# Output of a DFT surrogate for materials that may not exist (not simulated directly)

Calculations on ScMn3InSi3S8 (P-1, No. 2) with ML-G0W0 with spin-orbit coupling yield an estimated E_gap of 2.02 eV. Calculations on Ca3PdAu8 (R3m, No. 160) with ML-r2SCAN meta-GGA yield a ΔEf of -0.59 eV/atom. With ML-HSE06+SOC, we obtain for GaSb/Hg0.4375Zn0.25Mg0.3125Se grown on InP(110) (remark: this method failed a lab check) a VBM of GaSb relative to Hg0.4375Zn0.25Mg0.3125Se of 1.56 eV. With ML-r2SCAN meta-GGA, we obtain for the (010) surface of Sr2PdCuGa4 (Amm2) a surface energy σ of 0.95 J/m^2. Calculations on In0.625Al0.125Ga0.25Sb/InAlSb (56.25% In) grown on GaSb(001) with ML-HSE06+SOC (remark: this method failed a lab check) yield a CBM of In0.5625Al0.4375Sb relative to In0.625Al0.125Ga0.25Sb of 0.35 eV. Calculations on C_N in Ca2ZnN2 (I4/mmm, No. 139) with ML-HSE06 hybrid DFT (remark: further charges may be stable) yield a (+/0) charge transition level above the VBM of 0.36 eV. With ML-GGA-PBEsol, we obtain for HfScMn3CrSn (P-6, No. 174) a ΔEf of -0.05 eV/atom. Calculations on the (1 1 0) face of Li2SiO3 (Cmc21, No. 36) (from the bulk band edges) with ML-r2SCAN meta-GGA yield an ionization potential (IP) of 6.60 eV. Calculations on BaPdF4 (P42/mmc) with ML-r2SCAN+rVV10 yield an estimated E_gap of 1.75 eV. With ML-r2SCAN+rVV10, we obtain for Nb at infinite dilution in Sb (R-3m, No. 166) an impurity solution energy relative to its pure element of 1.64 eV. With ML-r2SCAN with HSE06's shift, we obtain for amorphous HfInON (31.1 at.% Hf, 8.8 at.% In, 30.1 at.% O and 30.1 at.% N) (remark: a learned potential made the glass; this method failed a lab check) an estimated optical gap E_opt from Tauc extrapolation of 2.95 eV. Calculations on the (110) surface of NiScAlS4 (Imma) with ML-r2SCAN meta-GGA yield an ionization potential (IP) of 5.79 eV. Calculations on bilayer HfNCl (group 59) with ML-r2SCAN+rVV10 (remark: this method failed a lab check) yield a work of separation of 0.251 J/m^2. Calculations on InGaAs (25% In)/InAlP (25% In) grown on GaAs(001) with ML-HSE06+SOC (remark: this method failed a lab check) yield a VBM of In0.25Ga0.75As relative to In0.25Al0.75P of 0.93 eV. Calculations on HoMnRuSi2 (I-4m2, No. 119) with ML-r2SCAN meta-GGA yield a ħω_p of 3.64 eV. Calculations on AgNi3Fe2O4(BO3)2 (P21/c, No. 14) with ML-r2SCAN+U yield a ΔEf of -1.68 eV/atom.